Predictions of a model fitted to DFT for materials that may not exist (not calculations).

formula & space group & functional & remark & result \\
\hline
Rh0.21875P0.65625Sn0.125–Sn0.0625Si0.9375 heterointerface, strained to Ge (110) & - & ML-HSE06+SOC & this method failed a lab check & ΔEc (Si0.9375Sn0.0625 relative to Rh0.21875P0.65625Sn0.125) -0.20 eV \\
Ba3As14 & No. 166 & ML-r2SCAN & - & static dielectric constant 15.2 \\